Ge impurity in Cu at T = 500 K | ML-r²SCAN | free energy of segregation to grain boundaries -0.39 eV
P2 Pd8 Sb1 (space group C2/m) | ML-r²SCAN | formation energy -0.47 eV/atom
Bi1 F6 P1 (space group P63/mmc) | ML-HSE06 | estimated band gap 5.09 eV
F-43m AlP(110) on P-3m1 Mg3Sb2(0001) | ML-r2SCAN+rVV10 (remark: this method failed a lab check) | work of separation 0.90 J/m²